# Properties predicted by machine learning (not first-principles results)

At the ML-r2SCAN meta-GGA level, CsYHf2O6 in P-4 shows a m_h* of 4.0 m_e. At the ML model of a dielectric-dependent hybrid + spin-orbit coupling level, the β-Al0.25In0.25Ga1.5O3/β-Al0.5In0.5GaO3 interface grown on β-Al0.25Ga1.75O3(010) (remark: this method failed a lab check) shows a CBO (β-Al0.5In0.5GaO3 relative to β-Al0.25In0.25Ga1.5O3) of -0.12 eV. At the ML-r2SCAN meta-GGA level, YAg6Si4 in P-6m2 shows an estimated band gap E_g of 0.00 eV. At the ML-HSE06 hybrid DFT level, Li3In(PO4)2 in C2/m shows an estimated band gap E_g of 5.69 eV. According to ML-HSE06 + spin-orbit coupling, the In0.8125Al0.1875As0.625P0.375/In0.5Al0.5As0.375P0.625 interface grown on InP(001) (remark: this method failed a lab check) has a VBO (In0.8125Al0.1875As0.625P0.375 relative to In0.5Al0.5As0.375P0.625) of 0.21 eV. At the ML-DD-RSH-CAM level, Ni at the Mg position in ordered Mg0.125Zn0.875O in Cm (remark: further charges may be stable) shows a donor level (+/0) above E_v of 2.21 eV. According to ML-r2SCAN+rVV10 with HSE06 band edges, the Al(110)/WSSe monolayer (Se side down) contact (remark: this method failed a lab check) has an electron Schottky barrier of 0.69 eV. At the ML-r2SCAN with hybrid band edges level, Si covered by La0.6Hf0.4O1.46N0.16 (remark: a learned potential made the glass; this method failed a lab check) shows a conduction band offset (La0.6Hf0.4O1.46N0.16 minus Si) of 1.63 eV. At the ML-HSE06 + spin-orbit coupling level, the Al0.5Ga0.5As0.75Sb0.25/Al0.875Ga0.125Sb interface grown on InAs(001) (remark: this method failed a lab check) shows a CBO (Al0.875Ga0.125Sb relative to Al0.5Ga0.5As0.75Sb0.25) of 0.58 eV. At the ML-HSE06 hybrid DFT level, La3ScO6 in R-3 shows an enthalpy of formation of -3.56 eV/atom. At the ML-r2SCAN+rVV10 level, Cmcm Y3Ge4(001)/Cmcm ScGe(010) (remark: this method failed a lab check) shows a work of separation (WoS) of 1.89 J m⁻². According to ML-r2SCAN meta-GGA, V2Ni13 in P-1 has a bulk modulus B of 222 GPa.